Output of a DFT surrogate for possibly hypothetical materials.

formula & space group & system & method & ionization energy [eV] \\
\hline
monoclinic Y4Zr3O12 (010) surface & No. 12 & from the bulk band edges & ML-r²SCAN & 5.5 \\